Estimates for ideal, clean interfaces

| formula | functional | remark | work of separation W_sep [J/m2] |
|---|---|---|---|
| MoO2(010)–Ir(001) interface | estimated r²SCAN+rVV10 | this method has passed no lab check, and failed one on pairs that react | 2.39 |
| Fm-3m La(111) on Fd-3m MgCu2(111) | estimated r²SCAN+rVV10 | - | 2.62 |
| hexagonal Ru(0001)/B32 LiGa(100) interface | estimated r²SCAN+rVV10 | - | 2.96 |
| cubic RuAl(111)/rhombohedral RbLaS2(0001) interface | estimated r²SCAN+rVV10 | this method failed a lab check: work of separation | 0.46 |